Rough figures, taken from calculations and perturbed at random

ZrHfO4 (space group Pc), H_i–C_O complex, ordered alloy structure by approximate HSE06 (remark: the host may rearrange around C_O(+4)) -> Eb (> 0 is attractive) for C_O^+4 + H_i^+1 -> (C_O-H_i)^+5 0.07 eV
monoclinic HfO2, H_i–N_O complex by approximate HSE06 (remark: the host may rearrange around N_O–H_i(+6); N_O–H_i(+6) may not be converged; the host may rearrange around N_O(+6); N_O(+6) may not be converged) -> Eb (> 0 is attractive) for Fermi level at the host's own trapped hole's level -0.77 eV